# ML estimates for possibly hypothetical materials

formula, space group, case, theory, remark, result
Pb(111) contact to monolayer InSe, -, -, ML-r²SCAN+rVV10 with HSE06 band edges, this method failed a lab check, φBn 0.1 eV
(110) SnAlLiSe4 surface, Imma, -, ML-r²SCAN+rVV10, -, surface energy per unit area 0.4 J m⁻²
"Ge0.75Si0.25–Sn0.125Si0.875 heterointerface, coherently strained to (110)-oriented Ge", -, -, ML-HSE06 + spin-orbit coupling, this method failed a lab check, conduction band offset ΔEc (positive if lower in Si0.25Ge0.75) -0.3 eV
film of Pb3Tc on HfO2, -, -, ML-r²SCAN, a learned potential made the glass, rigid work of separation 0.3 J m⁻²
InAlP2(001)/Sc5Si3 interface, -, -, ML-r²SCAN, -, interface energy per unit area -0.6 J m⁻²
α-Ga2O3(0001)/NbSn2 interface, -, -, ML-r²SCAN with HSE06 band edges, this method failed a lab check, φBn 1.1 eV
Cu2ZnSnS4(100) (I-4) grown on CsAu(110) (Pm-3m), -, -, ML-r²SCAN+rVV10 with HSE06 band edges, -, valence band offset ΔEv (positive if lower in CsAu) -0.6 eV
(010) Au5MgSr3 surface, Pmmn, -, ML-r²SCAN, -, surface energy per unit area 0.7 J m⁻²
Sn2Ca6O, Fm-3m, hydrogen interstitial, "an ML model of the study of a defect (r²SCAN, against HSE06's band edges)", further charges may be stable, "formation energy of the defect with the Fermi level at mid-gap, under growth conditions that favour it 0.3 eV"
amorphous Sb36As6Te58, -, -, ML-r²SCAN+rVV10, a learned potential made the glass, energy of formation ΔEf 0.0 eV per atom
glassy 45HfO2-38.7ZrO2-11.5TiO2-4.7Lu2O3 (mol%), -, -, ML-r²SCAN+rVV10, a learned potential made the glass, energy of formation ΔEf -3.7 eV per atom
glassy Al80N20 (ρ = 2.327 g/cm³), -, -, ML-r²SCAN+rVV10, a learned potential made the glass, energy of formation ΔEf -0.3 eV per atom
Ga2InAg5, Immm, -, ML-r²SCAN, -, ΔEf 0.0 eV per atom
Ta3Te4Se2, P3m1, -, ML-r²SCAN+rVV10, -, ΔEf -0.5 eV per atom
(221) PdGe surface, P2_13, -, ML-r²SCAN, -, surface energy per unit area 0.7 J m⁻²
NbRuSb(110) (F-43m)/MgF2(110) (P4_2/mnm) interface, -, -, ML-r²SCAN+rVV10, this method failed a lab check, work of separation per unit area 0.7 J m⁻²